Y4HfTiNb2O6N6 (space group P1); ML-r²SCAN; ΔH$_f$ -2.62 eV/atom
monoclinic PaCsTe$_2$Cl (space group #11); ML-r2SCAN+rVV10; ΔH$_f$ -1.56 eV/atom